Formula  Space group  Case  Theory  Result
ZrNb(IO4)3  R3c  -  ML-r2SCAN  highest longitudinal piezoelectric constant e 1.56 C m⁻²
Si4H14HgCl4N2  P2_1/c  -  ML-r2SCAN+rVV10 shifted to the HSE06 gap  n_∞ 1.75
HoRuO4  P2/c  -  ML-r2SCAN shifted to the HSE06 gap  theoretical maximum power conversion efficiency of a 0.5 μm thick solar cell from direct absorption 14.8 %
C22H12N2O2S  P-1  -  ML-r2SCAN+rVV10  electron DOS mass m_de 5.3 m_e
MnAu5Ag2  I4/mmm  -  ML-r2SCAN  bulk/shear modulus ratio 4.64
BaAu4Ge2  Cmmm  -  ML-r2SCAN  absorption cross section per particle volume (C_abs/V) for a small sphere immersed in water, 700 to 1350 nm 7.63 μm²/μm³
BeSiAsP  Cc  -  ML-r2SCAN  ZPE 63.9 meV/atom
YZn17Al  R3m  neutral Y vacancy defect (VY)  ML-r2SCAN  change in net magnetic moment per vacancy 0.003 μ_B